A fitted model's guesses for real and hypothetical materials (not calculations)

| Formula | Symmetry | Case | Method | Remark | (0/-) acceptor level above the valence band [eV] |
|---|---|---|---|---|---|
| Ca4Ti3O10 | P-4m2 | Al on Ti's site | ML-DFT-HSE06 | further charges may be stable | 0.59 |
| monoclinic Ca₅Si₂N₆ | C2/m, #12 | Li(Ca) | ML-DFT-HSE06 | further charges may be stable | 0.35 |
| BaPt2S3 | P41212 | interstitial H | ML-r²SCAN with HSE06 band edges | further charges may be stable | 1.49 |
| tetragonal Cu₂MgSnTe₄ | I4̄2m, #121 | Ni(Sn) | ML-r²SCAN+rVV10 with HSE06 band edges | further charges may be stable | 0.35 |
| Rb2ZnH4 | Pnma | In on Zn's site | ML-r²SCAN with HSE06 band edges | further charges may be stable | 3.88 |
| CaGeSnO5 | C2/c | O vacancy | ML-DFT-HSE06 | further charges may be stable | 4.45 |
| monoclinic C₆H₈NO₃P | P2₁, #4 | V(O) | ML-DFT-HSE06 | further charges may be stable | 4.95 |
| tetragonal Cu₂FeMgTe₄ | I4̄2m, #121 | V(Cu) | ML-DFT-HSE06 | further charges may be stable | 0.09 |
| Cu2CdGeTe2S2 | C2 | As on S's site | ML-r²SCAN with HSE06 band edges | further charges may be stable | 0.24 |
| hexagonal Ba₃AsP₂ | P6̄2m, #189 | N(P) | ML-DD-RSH-CAM | further charges may be stable | 1.35 |
| orthorhombic NaMgBi | Pbca, #61 | Sn(Bi) | ML-r²SCAN with HSE06 band edges | further charges may be stable | 0.09 |
| hexagonal gallium arsenide | P6₃mc, #186 | Zn(Ga) | ML-DFT-HSE06 | further charges may be stable | 0.02 |